Estimated by a model fitted to DFT

formula & method & remark & result \\
\hline
Fm-3m PaN(111) on P-3m1 Ag2F(01-11) & ML-predicted r2SCAN+rVV10 & - & separation work 3.61 J/m2 \\
tetragonal Ti$_{5}$Te$_{4}$ (110)/rock-salt ThSe (100) & ML-predicted r2SCAN+rVV10 & - & separation work 0.69 J/m2 \\
trigonal TiS$_{2}$ (0001)/spinel Mg$_{2}$GeO$_{4}$ (110) & ML-predicted r2SCAN+rVV10 & - & separation work 0.33 J/m2 \\
bcc V (111)/tetragonal WSi$_{2}$ (101) & ML-predicted r2SCAN+rVV10 & - & separation work 4.98 J/m2 \\
Pnma ZrGe(010) on P4/mmm TaRu(101) & ML-predicted r2SCAN+rVV10 & - & separation work 3.54 J/m2 \\
columbite CaNb$_{2}$O$_{6}$ (100)/cubic TlBr (110) & ML-predicted r2SCAN+rVV10 & - & separation work 0.93 J/m2 \\
TaN (10$\bar{1}$1) (P$\bar{6}$m2)/orthorhombic SiSe$_{2}$ (110) & ML-predicted r2SCAN+rVV10 & this method failed a lab check: work of separation & separation work 2.02 J/m2 \\
Ti (0001)/Ni$_{2}$Si (100) (Co2Si type) & ML-predicted r2SCAN+rVV10 & this method has passed no lab check, and failed one on pairs that react & ideal work of separation (W$_{sep}$) 4.54 J/m2 \\
P-6m2 WC(10-10) on Pnma FeB(001) & ML-predicted r2SCAN+rVV10 & - & separation work 4.32 J/m2 \\
ZrSi2-type HfGe$_{2}$ (010)/tetragonal Nb$_{3}$Si$_{2}$ (111) & ML-predicted r2SCAN+rVV10 & - & separation work 3.23 J/m2 \\
cubic Fe (111)/1T'-MoTe$_{2}$ (001) & ML-predicted r2SCAN+rVV10 & - & separation work 1.52 J/m2 \\
CsCl-type TbZn (100)/fcc Pd (110) & ML-predicted r2SCAN+rVV10 & - & separation work 4.54 J/m2 \\
trigonal Ag$_{2}$F (10$\bar{1}$0)/tetragonal MgSiAs$_{2}$ (101) & ML-predicted r2SCAN+rVV10 & this method failed a lab check: work of separation & separation work 1.82 J/m2 \\
cubic LuMg (110)/orthorhombic Pd$_{3}$S (001) & ML-predicted r2SCAN+rVV10 & - & separation work 3.71 J/m2 \\
Cr (110)/OsB$_{2}$ (110) (ruthenium diboride type) & ML-predicted r2SCAN+rVV10 & this method has passed no lab check, and failed one on pairs that react & ideal work of separation (W$_{sep}$) 4.7 J/m2 \\
Au (001)/S-terminated Ti$_{2}$SC (0001) (211 MAX type) & ML-predicted r2SCAN+rVV10 & this method has passed no lab check, and failed one on pairs that react & ideal work of separation (W$_{sep}$) 1.33 J/m2 \\